Approximate values from a learned model for real and hypothetical materials (not simulated directly)

ML-DFT-PBEsol predicts that a (010) slab of CsLiCdP2O7 (Pmc2_1) has an ionisation energy of 5.6 eV.
ML-DFT-r2SCAN predicts that AlBe on amorphous Al2O3 (remark: a learned potential made the glass) has an ideal work of separation with unrelaxed surfaces of 2.0 J m⁻².
ML-HSE06 + spin-orbit coupling gives the GeSn (Sn fraction 0.0625)/Si0.59375Ge0.28125Sn0.125 interface, (001) orientation, at the in-plane lattice constant of Si0.5Ge0.5 (remark: this method failed a lab check) a valence-band offset (Ge0.9375Sn0.0625 minus Si0.59375Ge0.28125Sn0.125) of 0.5 eV.
ML-DFT-r2SCAN gives Mo3Pd (I4/mcm) a ρ(300 K) of 30 μΩ cm.